Formula, Symmetry, Case, Method, Remark, Transition level above valence band (0/-1) [eV]
Be3Si3As2P9S3, C2/c, point defect Ca_Si, ML-r2SCAN with HSE06 band edges, further charges may be stable, 0.46
Li3AsSe4, Pmn2_1, point defect V_Se, ML-r2SCAN with HSE06 band edges, further charges may be stable, 2.11
Sc16W15N48Te, R3, point defect Mg_Sc, ML-r2SCAN with HSE06 band edges, further charges may be stable, 0.28
BaS3 (barium sulfide), P-42_1m, point defect H_i, ML-r2SCAN+rVV10 with HSE06 band edges, further charges may be stable, 1.13
Cu2BeSnS4, P-3, Be vacancy, ML-HSE06, further charges may be stable, 0.19
Ga3TeS3O, P1, point defect V_S, ML-r2SCAN+rVV10 with HSE06 band edges, further charges may be stable, 1.45
InAl3O6 (indium aluminum oxide), Pbcn, point defect Mg_In, ML-HSE06, further charges may be stable, 0.94
SrMg3In2Ge7N14, P21/c, N on In's site, ML-HSE06, further charges may be stable, 2.22
Sr2Al2Hf2O9 (strontium aluminum hafnium oxide), Pbcn, point defect Se_Al, ML-r2SCAN with HSE06 band edges, further charges may be stable, 3.67
clinobarylite (BaBe2Si2O7), -, point defect Li_Be, ML-HSE06, further charges may be stable, 1.03
Ca2NF, Fd-3m, point defect C_N, ML-r2SCAN with HSE06 band edges, further charges may be stable, 2.09
Tb3CuSiSe7, P6_3, vanadium-for-silicon substitution, ML-r2SCAN with HSE06 band edges, further charges may be stable; 4f levels left out, 1.02
AgInZnSTe4, I-4, In on Zn's site, ML-HSE06, further charges may be stable, 1.14
BeCdCu4Sn2Te4S4, P2_1/m, point defect V_Cu, ML-r2SCAN with HSE06 band edges, further charges may be stable, 0.03
Ge5TeAu2Se7, P212121, Ge vacancy, ML-DD-RSH-CAM, further charges may be stable, 0.37
alumotantite (AlTaO4), -, point defect H_i, ML-DD-RSH-CAM, further charges may be stable, 5.91
Mg11Al14O32 (magnesium aluminum oxide), C2, point defect Cl_O, ML-r2SCAN with HSE06 band edges, further charges may be stable, 6.18
Ag2InGaTe4 (silver indium gallium telluride), I-4, point defect O_Te, ML-r2SCAN+rVV10 with HSE06 band edges, further charges may be stable, 1.06
Tb3CuSnS7 (terbium copper tin sulfide), P6_3, point defect Mg_Tb, ML-HSE06, further charges may be stable; 4f levels left out, 0.53
CsTaBi2O6 (cesium tantalum bismuth oxide), Pmn2_1, point defect Be_Bi, ML-HSE06, further charges may be stable, 0.76
Ra2Ta4TeMoO18, P63, N on O's site, ML-r2SCAN with HSE06 band edges, further charges may be stable, 1.98
SrMgF4 (strontium magnesium fluoride), I4_1/a, point defect V_F, ML-r2SCAN with HSE06 band edges, further charges may be stable, 8.18
MgSe2 (magnesium selenide), Pa-3, point defect N_Se, ML-r2SCAN with HSE06 band edges, further charges may be stable, 0.57
NiAgYS3 (nickel silver yttrium sulfide), P2_1/m, point defect Ni_Y, ML-HSE06, further charges may be stable, 0.10